Estimates, from a fitted model

Columns: ML-estimated highest zone-center phonon frequency [wavenumbers]; ML-estimated enthalpy of formation from the elements [eV per atom]
K$_{0.98}$Ca$_{0.02}$FeSc$_{0.02}$Zn$_{0.01}$Se$_{1.98}$ | 295 -0.9
NaWO$_2$ | 599 -1.9
Ni$_{0.9}$Cu$_{0.1}$Fe$_2$O$_4$ | 678 -1.6
K$_2$Zn$_{0.05}$Pd$_{0.95}$Cl$_4$ | 340 -1.6
Nd2MnCoO6 | 627 -2.8
Y$_2$Nb$_{0.98}$Sb$_{0.02}$RuO$_7$ | 808 -3.0
BaCu$_3$Ti$_4$S$_{12}$ | 393 -1.3
HoAl3B4Te12 | 764 -0.38